{"formula": "trigonal Hf1 Mg1 N2 (01-11)", "sg": "P-3m1, trigonal", "xc": "ML-r²SCAN", "surface energy [J/m2]": 1.57}
{"formula": "junction between MgZnO (25% Mg) and InGaN (12.5% In) (substrate: ZnO(0001))", "xc": "ML-HSE06 + SOC", "remark": "this method failed a lab check", "electron barrier from the first layer into the second [eV]": -0.37}
{"formula": "monoclinic La2 O11 Se4", "sg": "C2/c, monoclinic", "case": "La vacancy migration, ion charge: 3, path: the easiest", "xc": "ML-r2SCAN on a learned potential's paths", "migration barrier [eV]": 1.74}
{"formula": "amorphous Ge57As17S26", "xc": "ML-r2SCAN+rVV10", "remark": "a learned potential made the glass", "Young's modulus [GPa]": 53}
{"formula": "orthorhombic Bi3 Li1 O8 (001)", "sg": "Immm, orthorhombic", "xc": "ML-r2SCAN+rVV10", "work function [eV]": 6.70}
{"formula": "non-crystalline Ta0.41Al0.38Ti0.21O2.02", "xc": "ML-r2SCAN+rVV10", "remark": "a learned potential made the glass", "formation energy [eV/atom]": -3.14}
{"formula": "junction between Ba0.5Ca0.5SnO3 and Sr0.5Ca0.5SnO3 (substrate: LSAT(001))", "xc": "an ML model of a dielectric-dependent hybrid + SOC", "remark": "this method failed a lab check", "electron barrier from the first layer into the second [eV]": 0.50}
{"formula": "monoclinic Ba2 Bi5 Pd3", "sg": "Cc, monoclinic", "xc": "ML-r²SCAN", "formation energy [eV/atom]": -0.61}
{"formula": "monoclinic Ca3 Ga4 Ta2", "sg": "C2/m, monoclinic", "xc": "ML-r²SCAN", "plasma frequency [eV]": 2.29}
{"formula": "orthorhombic Ga2 Ir2 Sr1", "sg": "Fddd, orthorhombic", "xc": "ML-r²SCAN", "shear modulus [GPa]": 36.8}
{"formula": "non-crystalline Nb0.83Ta0.17Ox", "xc": "ML-r²SCAN", "remark": "a learned potential made the glass", "static dielectric constant": 23.6}
{"formula": "monoclinic Ca22 O33 Sr4 Zn7", "sg": "P21/m, monoclinic", "case": "C substituting for O (CO), in the growth limit that most favours this defect", "xc": "ML-r2SCAN with HSE06 band edges", "remark": "further charges may be stable", "formation energy with Fermi level in mid gap [eV]": 5.02}
{"formula": "MoRhIr4", "sg": "Cmmm", "xc": "ML-r²SCAN", "bulk modulus [GPa]": 350}
{"formula": "amorphous Ta81Ge13Ti6 oxide", "xc": "ML-r2SCAN with HSE06's shift", "remark": "a learned potential made the glass; this method failed a lab check", "predicted Tauc gap [eV]": 4.64}
{"formula": "triclinic C8H10Cd2N4O10Se", "sg": "P-1, triclinic", "xc": "ML-HSE06", "predicted band gap [eV]": 4.91}
{"formula": "hexagonal Ga1 Li1 Sn1 (11-20)", "sg": "P63mc, hexagonal", "xc": "ML-r²SCAN", "work function [eV]": 4.09}